None of the values below was calculated or measured; each is a machine-learned estimate of what the named method would yield. Some random noise has been added.

The short answer is that the estimated r2SCAN+rVV10 separation energy per unit area (after relaxation, impurity kept on the side that minimizes the energy) for an overlayer of Cd(0001) on LiNbO3(11-20) (lithium niobate structure) with 1.3e15 Al atoms per square centimetre at the buried interface (remark: this method failed a lab check: a work of adhesion's change between two substrates) is about 0.9 J/m2.
Checked the estimated r2SCAN work of separation (relaxed, with the impurity staying on whichever surface gives the lower energy) for baddeleyite-type ZrO2(-111) coated with Ag(111), with 9.8 Cl atoms per square nanometre at the boundary (remark: not checked against measurements) and got 0.2 J/m2.
Entry for the Os(0001)-on-C-ended WC(0001) (tungsten carbide structure) interface carrying H at a dose of 1.0e15 cm^-2 (remark: not checked against measurements): estimated r2SCAN work of separation = 1.81 J/m².
Going by estimated r2SCAN, the impurity-modified work of separation for the Mo(110)/Si-ended CoSi(111) (FeSi structure) interface with a sheet density of 1.1e15 O atoms per cm² (remark: not checked against measurements) should be 1.2 J/m².
With exchange and correlation described by estimated r2SCAN, the relaxed interfacial work of separation for Cu(001) bonded to C40-type TaSi2(0001) with 5.1e14 Al atoms per square centimetre in between (remark: not checked against measurements) is about 3.0 J/m2.
With estimated r2SCAN, the relaxed separation energy per unit area for NiAl(110) in contact with LaAlO3(10-10) (rhombohedral perovskite structure) across an interface containing S at 4.3 atoms per nm² (remark: not checked against measurements) is 0.8 J/m2.
For reference, the estimated r2SCAN+rVV10 relaxed separation energy per unit area for the interface between TiN(001) and bixbyite-type Y2O3(110) containing 2.5 atoms/nm² of N (remark: this method failed a lab check: a work of adhesion's change between two substrates) is about 1.5 J/m².
Estimated r2SCAN | the Cd(0001)/B-ended CuAl2-type Ta2B(001) junction incorporating 0.46 ML of Cr (remark: not checked against measurements) | separation energy per unit area (after relaxation, impurity kept on the side that minimizes the energy) | 2.2 J/m2
Within estimated r2SCAN+rVV10, the relaxed separation work (lower of the values for leaving the impurity on the film or on the substrate) for the Bi(0001)/TaN-ended tungsten carbide-type TaN(10-11) junction incorporating a sheet density of 3.0e14 S atoms per cm² (remark: this method has passed no lab check, and failed one on pairs that react) comes to 0.5 J/m².
Next is Bi(0001) on TaN(10-10) (tungsten carbide structure) with 4.9 atoms/nm² of F trapped beneath the film (remark: not checked against measurements), where estimated r2SCAN puts the work of adhesion (energy per area to part the interface into relaxed surfaces, leaving the impurity where the energy is lower) at 0.13 J/m².
For a system consisting of an interface holding F at an areal density of 6.1 nm^-2 between Ir(111) and CaWO4(001) (scheelite structure) (remark: not checked against measurements), the estimated r2SCAN interfacial work of separation (both surfaces relaxed, impurity retained by the one that binds it more strongly) is 0.8 J/m².
Result for a film of Re(0001) on Ta-ended CuAl2-type Ta2B(001) with 6.0e14 atoms/cm² of Cr at the interface (remark: this method has passed no lab check, and failed one on pairs that react), estimated r2SCAN+rVV10 level, relaxed separation work (lower of the values for leaving the impurity on the film or on the substrate): 4.78 J/m2.
